Machine-learning estimates, not calculations

Crystal; System; Theory; Remark; Result
c-indium(III) oxide; beryllium–fluorine complex (Be_{In}–F_{O}); surrogate hybrid DFT (HSE06); -; association energy (EF at midgap, positive if bound) 0.9 eV
monoclinic hafnia; indium–phosphorus complex (In_{Hf}–P_{O}); estimated hybrid DFT (HSE06); shallow levels aren't counted; (+2/+4) defect level below the bottom of the conduction band 3.52 eV
gallium(III) nitride (GaN); tellurium–tellurium complex (Te_{N}–Te_{N}); surrogate hybrid DFT (HSE06); -; association energy (neutral pair from neutral constituents, positive if bound) -0.31 eV
zinc(II) oxide (ZnO); sodium–sodium complex (Na_{Zn}–Na_{Zn}); ML-estimated hybrid DFT (HSE06); -; association energy (EF at the VBM, positive if bound) -0.07 eV